Estimated by a model fitted to DFT

| formula | symmetry | case | theory | result |
|---|---|---|---|---|
| alpha-Al<sub>2</sub>O<sub>3</sub> | - | complex formed by Mg incorporated on the Al sublattice and Be incorporated on the Al sublattice | surrogate HSE06 | E<sub>b</sub> (p-type limit, E<sub>F</sub> = E<sub>v</sub>, positive = bound) 0.22 eV |
| 4H-SiC | - | complex formed by In incorporated on the Si sublattice and Cl incorporated on the C sublattice | ML-estimated HSE06 | E<sub>b</sub> (p-type limit, E<sub>F</sub> = E<sub>v</sub>, positive = bound) 1.62 eV |
| GaP (gallium phosphide) | - | complex formed by Fe incorporated on the Ga sublattice and C incorporated on the Ga sublattice | ML-predicted HSE06 | E<sub>b</sub> (C<sub>Ga</sub><sup>0</sup> + Fe<sub>Ga</sub><sup>-</sup> → (C<sub>Ga</sub>–Fe<sub>Ga</sub>)<sup>-</sup>, positive = bound) 0.23 eV |
| rutile GeO2 | P42/mnm | Mo on Ge's site next to interstitial F | surrogate HSE06 | E<sub>b</sub> (Mo<sub>Ge</sub><sup>+</sup> + F<sub>i</sub><sup>-</sup> → (Mo<sub>Ge</sub>–F<sub>i</sub>)<sup>0</sup>, positive = bound) 0.86 eV |